Read every value below as a machine-learned estimate of what the stated method would give, not as a calculation or measurement. Some random noise has been added.

The trap binding energy (last interstitial only, all species neutral, positive if trapped) that ML-estimated HSE06 assigns to a single Ta interstitial held at the Sn4V cluster in Si is about 1.6 eV.
We consider interstitial vanadium and Ti on a host lattice site in adjacent positions in the silicon lattice, for which the ML-estimated HSE06 defect-pair binding energy (all species neutral, positive for attraction) is 1.8 eV.
Next is an interstitial H atom paired with the Ba_Al substitutional defect at nearest-neighbour distance in wurtzite AlN, where ML-estimated HSE06 puts the neutral-pair binding energy (positive when the pair is more stable than its separate neutral parts) at 4.4 eV.
We consider substitutional Bi on the B site as a nearest neighbour of Bi substituting for N in BN (P63/mmc), for which the ML-estimated HSE06 binding energy (energy released when two neutral defects form a neutral pair) is 2.55 eV.
The short answer is that the ML-estimated r2SCAN+rVV10 relaxed work of separation (impurity left on the energetically preferred surface) for TiSi-ended Ti5Si3(10-11) (Mn5Si3 structure) coated with Cr(110), with H impurities at 9.0e14 cm⁻² at the boundary (remark: this method has passed no lab check, and failed one on pairs that react) is 2.62 J/m².
With exchange and correlation described by ML-estimated HSE06, the neutral-pair binding energy (positive when the pair is more stable than its separate neutral parts) for Nb at a site normally held by Cu and Si at a site normally held by Cu on neighbouring sites in cuprite Cu2O is 2.5 eV.
We report the ML-estimated r2SCAN+rVV10 relaxed film-substrate work of separation for Mo(110) in contact with quartz-type SiO2(0001) across an interface containing N impurities at 1.2e15 cm⁻² (remark: this method failed a lab check: a work of adhesion's change between two substrates) as 0.2 J/m².
The binding energy (energy released when two neutral defects form a neutral pair) that ML-estimated HSE06 assigns to a pair of adjacent defects in TiO2 (I41/amd) comprising Na at an interstitial site and an extra Ti atom between lattice sites is about 0.26 eV.
The ML-estimated r2SCAN+rVV10 functional places the separation energy per unit area (after relaxation, impurity kept on the side that minimizes the energy) for a layer of Ag(111) on a substrate of HfO2(111) (baddeleyite structure) with P at a dose of 4.1e14 cm^-2 sandwiched between them (remark: this method failed a lab check: a work of adhesion's change between two substrates) at 0.7 J/m².
Our ML-estimated r2SCAN estimate of the interface segregation energy (referenced to the dopant inside the semiconductor, negative if the best interface site attracts it) for the Se-on-Si substitution at an interface site in the amorphous Al0.6Nd0.4O1.5/Si(001) stack (remark: an idealized interface; a learned potential made the glass) is -0.90 eV.
Going by ML-estimated r2SCAN, the dopant segregation energy (positive if the dopant prefers the semiconductor interior to every interface site) for one Zr atom in an interstitial position at the interface between YPt3 and Ge(001) (remark: an idealized interface) should be about -1.68 eV.
ML-estimated HSE06 | a single Zn interstitial in the first coordination shell of Sb at a site normally held by Ti in rutile TiO2 | neutral-pair binding energy | about 0.0 eV
We consider the Cu3Au(111)/Co2Si-type Ni2Si(101) interface after the addition of O at 0.38 monolayer coverage (remark: not checked against measurements), for which the ML-estimated r2SCAN relaxed work of separation (cost per unit area of detaching the film, with the impurity on the more favourable face) is about 1.3 J/m2.
